Estimated by a model fitted to DFT

ML-estimated r²SCAN+rVV10 predicts that La(001) on ZnAl2O4(001) (spinel structure) (remark: this method failed a lab check: a work of adhesion's change between two substrates) has a work of separation of 1.7 J/m².